Surrogate-model predictions

ML-HSE predicts that the Sb_Si-Ag_Si associate in Si has a pairing energy (positive means attraction) for (Ag_Si–Sb_Si)¹⁺ formed from Ag_Si⁰ + Sb_Si¹⁺ of 0.32 eV.
estimated HSE predicts that the Nb_Hf-C_O associate in ferroelectric orthorhombic HfO2 (remark: shallow levels aren't counted) has a (5+/3+) thermodynamic transition level above the valence band edge of 2.5 eV.
ML-HSE gives the Pt_C-Be_Si associate in 3C-SiC (F-43m) a pairing energy (positive means attraction) for (Be_Si–Pt_C)³⁺ formed from Be_Si⁰ + Pt_C³⁺ of 3.96 eV.
surrogate HSE gives the O_i-I_O associate in alpha-quartz SiO2 a pairing energy (positive means attraction) for (I_O–O_i)⁰ formed from I_O¹⁺ + O_i¹⁻ of 2.92 eV.